Machine-learning estimates, not calculations

surrogate DFT-HSE06 predicts that the Se–In complex ($\mathrm{Se_{O}}$–$\mathrm{In_{Sc}}$) in bixbyite Sc$_2$O$_3$ has a pair binding energy for neutral defects (isolated defects minus complex) of 0.39 eV. estimated DFT-HSE06 gives the F–B complex ($\mathrm{F_{O}}$–$\mathrm{B_{Zr}}$) in monoclinic ZrO$_2$ (P2$_1$/c) a pair binding energy for $\mathrm{B_{Zr}}$[2−] + $\mathrm{F_{O}}$[0] -> ($\mathrm{B_{Zr}}$-$\mathrm{F_{O}}$)[2−] (isolated defects minus complex) of 1.03 eV. estimated DFT-HSE06 predicts that the Se–In complex ($\mathrm{Se_{O}}$–$\mathrm{In_{Hf}}$) in monoclinic HfZrO$_4$ (Pc) (an ordered alloy) has a pair binding energy for neutral defects (isolated defects minus complex) of 1.46 eV. ML-predicted DFT-HSE06 predicts that the Mn–Lu complex ($\mathrm{Mn_{i}}$–$\mathrm{Lu_{Al}}$) in rhombohedral LaAlO$_3$ (R-3c) has a pair binding energy for $\mathrm{Lu_{Al}}$[0] + $\mathrm{Mn_{i}}$[3+] -> ($\mathrm{Lu_{Al}}$-$\mathrm{Mn_{i}}$)[3+] (isolated defects minus complex) of 0.23 eV. ML-estimated DFT-HSE06 predicts that Si on Al's site next to Sn on Al's site in wurtzite AlN (P63mc) has a pair binding energy for Fermi energy at the conduction band edge (isolated defects minus complex) of 1.04 eV. ML-estimated DFT-HSE06 gives the Cr–Sn complex ($\mathrm{Cr_{i}}$–$\mathrm{Sn_{C}}$) in diamond (C) a pair binding energy for $\mathrm{Sn_{C}}$[0] + $\mathrm{Cr_{i}}$[1+] -> ($\mathrm{Sn_{C}}$-$\mathrm{Cr_{i}}$)[1+] (isolated defects minus complex) of 0.69 eV. ML-estimated DFT-HSE06 gives Cd on Ga's site next to Sc on Ga's site in zinc-blende GaAs (F-43m) a pair binding energy for Fermi energy at the conduction band edge (isolated defects minus complex) of 0.01 eV. ML-estimated DFT-HSE06 predicts that the Sc–Hf complex ($\mathrm{Sc_{Ce}}$–$\mathrm{Hf_{Ce}}$) in ceria (CeO$_2$) (Fm-3m) has a pair binding energy for $\mathrm{Hf_{Ce}}$[1+] + $\mathrm{Sc_{Ce}}$[1+] -> ($\mathrm{Hf_{Ce}}$-$\mathrm{Sc_{Ce}}$)[2+] (isolated defects minus complex) of 0.49 eV. ML-DFT-HSE06 gives the complex formed by vanadium in an interstitial position and Al-site Ga in alpha-Al$_2$O$_3$ a pair binding energy for $\mathrm{Ga_{Al}}$[0] + $\mathrm{vanadium_{i}}$[1−] -> ($\mathrm{Ga_{Al}}$-$\mathrm{vanadium_{i}}$)[1−] (isolated defects minus complex) of 1.52 eV. ML-predicted DFT-HSE06 predicts that the K–Mg complex ($\mathrm{K_{i}}$–$\mathrm{Mg_{Hf}}$) in baddeleyite-type HfO$_2$ has a pair binding energy for $\mathrm{Mg_{Hf}}$[0] + $\mathrm{K_{i}}$[1+] -> ($\mathrm{Mg_{Hf}}$-$\mathrm{K_{i}}$)[1+] (isolated defects minus complex) of 0.74 eV. surrogate DFT-HSE06 gives La on Zr's site next to interstitial Co in ZrSiO4 (I41/amd) a pair binding energy for $\mathrm{La_{Zr}}$[1−] + $\mathrm{Co_{i}}$[1+] -> ($\mathrm{La_{Zr}}$-$\mathrm{Co_{i}}$)[0] (isolated defects minus complex) of 0.6 eV. ML-DFT-HSE06 gives the Na–N complex ($\mathrm{Na_{i}}$–$\mathrm{N_{C}}$) in 4H-SiC (P6$_3$mc) a pair binding energy for $\mathrm{N_{C}}$[1+] + $\mathrm{Na_{i}}$[1+] -> ($\mathrm{N_{C}}$-$\mathrm{Na_{i}}$)[2+] (isolated defects minus complex) of -0.52 eV. ML-estimated DFT-HSE06 gives Sn on Ge's site next to a vacancy of Si in zinc-blende SiGe (F-43m) (an ordered alloy) a pair binding energy for Fermi energy at mid-gap (isolated defects minus complex) of 0.71 eV. ML-DFT-HSE06 gives the Fe–Y complex ($\mathrm{Fe_{i}}$–$\mathrm{Y_{Sn}}$) in rutile SnO$_2$ (P4$_2$/mnm) a pair binding energy for Fermi energy at the conduction band edge (isolated defects minus complex) of 0.71 eV. ML-predicted DFT-HSE06 predicts that the Zr–Hf complex ($\mathrm{Zr_{Ga}}$–$\mathrm{Hf_{Ga}}$) in alpha-GaN has a pair binding energy for $\mathrm{Hf_{Ga}}$[1+] + $\mathrm{Zr_{Ga}}$[1+] + e⁻ -> ($\mathrm{Hf_{Ga}}$-$\mathrm{Zr_{Ga}}$)[1+] (isolated defects minus complex) of -0.19 eV. ML-estimated DFT-HSE06 predicts that the Y–Sn complex ($\mathrm{Y_{Si}}$–$\mathrm{Sn_{Si}}$) in tetragonal HfSiO$_4$ (I4$_1$/amd) has a pair binding energy for neutral defects (isolated defects minus complex) of 0.07 eV. surrogate DFT-HSE06 predicts that F on Se's site next to interstitial K in 2H-WSe2 (P63/mmc) has a pair binding energy for neutral defects (isolated defects minus complex) of 0.8 eV. ML-DFT-HSE06 gives the Ni–Ga complex ($\mathrm{Ni_{i}}$–$\mathrm{Ga_{i}}$) in monoclinic Ga$_2$O$_3$ a pair binding energy for $\mathrm{Ga_{i}}$[3+] + $\mathrm{Ni_{i}}$[2+] -> ($\mathrm{Ga_{i}}$-$\mathrm{Ni_{i}}$)[5+] (isolated defects minus complex) of -1.7 eV. ML-estimated DFT-HSE06 gives the Pd–Ge complex ($\mathrm{Pd_{Si}}$–$\mathrm{Ge_{Si}}$) in diamond cubic Si a pair binding energy for Fermi energy at the valence band edge (isolated defects minus complex) of 0.04 eV. ML-DFT-HSE06 gives O on S's site next to Ti on W's site in 2H-WS2 (P63/mmc) a pair binding energy for neutral defects (isolated defects minus complex) of 0.41 eV. ML-DFT-HSE06 gives the Lu–Ca complex ($\mathrm{Lu_{Y}}$–$\mathrm{Ca_{Y}}$) in cubic Y$_2$O$_3$ (Ia-3) a pair binding energy for $\mathrm{Ca_{Y}}$[0] + $\mathrm{Lu_{Y}}$[0] -> ($\mathrm{Ca_{Y}}$-$\mathrm{Lu_{Y}}$)[0] (isolated defects minus complex) of 0.15 eV. estimated DFT-HSE06 predicts that the Ba–As complex ($\mathrm{Ba_{Zn}}$–$\mathrm{As_{Zn}}$) in wurtzite ZnO has a pair binding energy for $\mathrm{As_{Zn}}$[2+] + $\mathrm{Ba_{Zn}}$[0] -> ($\mathrm{As_{Zn}}$-$\mathrm{Ba_{Zn}}$)[2+] (isolated defects minus complex) of 0.25 eV. ML-estimated DFT-HSE06 gives the vacancy–Be complex ($\mathrm{V_{Cd}}$–$\mathrm{Be_{Cd}}$) in zinc-blende CdTe a pair binding energy for neutral defects (isolated defects minus complex) of 0.15 eV. estimated DFT-HSE06 predicts that the F–B complex ($\mathrm{F_{i}}$–$\mathrm{B_{Ge}}$) in α-quartz GeO$_2$ (P3$_1$21) has a pair binding energy for $\mathrm{B_{Ge}}$[1−] + $\mathrm{F_{i}}$[0] -> ($\mathrm{B_{Ge}}$-$\mathrm{F_{i}}$)[1−] (isolated defects minus complex) of 0.72 eV. ML-estimated DFT-HSE06 gives the Cu–B complex ($\mathrm{Cu_{i}}$–$\mathrm{B_{N}}$) in h-BN (P6$_3$/mmc) a pair binding energy for Fermi energy at mid-gap (isolated defects minus complex) of 2.36 eV. ML-DFT-HSE06 gives Ge on Zn's site next to Sc on Ga's site in InGaZnO4 (P2/m) (an ordered alloy) a pair binding energy for $\mathrm{Ge_{Zn}}$[2+] + $\mathrm{Sc_{Ga}}$[0] -> ($\mathrm{Ge_{Zn}}$-$\mathrm{Sc_{Ga}}$)[2+] (isolated defects minus complex) of 0.05 eV. surrogate DFT-HSE06 gives the Mn–Cl complex ($\mathrm{Mn_{i}}$–$\mathrm{Cl_{P}}$) in zinc-blende InP a pair binding energy for Fermi energy at the valence band edge (isolated defects minus complex) of -1.05 eV. ML-predicted DFT-HSE06 predicts that the In–Hf complex ($\mathrm{In_{Mg}}$–$\mathrm{Hf_{Mg}}$) in rock-salt MgO has a pair binding energy for neutral defects (isolated defects minus complex) of 0.51 eV. ML-estimated DFT-HSE06 gives the H–C complex ($\mathrm{H_{i}}$–$\mathrm{C_{i}}$) in c-BAs a pair binding energy for $\mathrm{C_{i}}$[0] + $\mathrm{H_{i}}$[1−] -> ($\mathrm{C_{i}}$-$\mathrm{H_{i}}$)[1−] (isolated defects minus complex) of 1.53 eV. ML-DFT-HSE06 predicts that Ge on Ga's site next to Sn on In's site in CuAu-I ordered InGaAs2 (P-4m2) (an ordered alloy) has a pair binding energy for Fermi energy at the conduction band edge (isolated defects minus complex) of -0.28 eV. surrogate DFT-HSE06 gives the K–Ga complex ($\mathrm{K_{In}}$–$\mathrm{Ga_{In}}$) in c-In$_2$O$_3$ a pair binding energy for $\mathrm{Ga_{In}}$[0] + $\mathrm{K_{In}}$[0] -> ($\mathrm{Ga_{In}}$-$\mathrm{K_{In}}$)[0] (isolated defects minus complex) of 0.74 eV. estimated DFT-HSE06 gives the O–Sr complex ($\mathrm{O_{i}}$–$\mathrm{Sr_{Si}}$) in quartz (SiO$_2$) (P3$_2$21) a pair binding energy for $\mathrm{Sr_{Si}}$[1+] + $\mathrm{O_{i}}$[1+] -> ($\mathrm{Sr_{Si}}$-$\mathrm{O_{i}}$)[2+] (isolated defects minus complex) of 2.6 eV.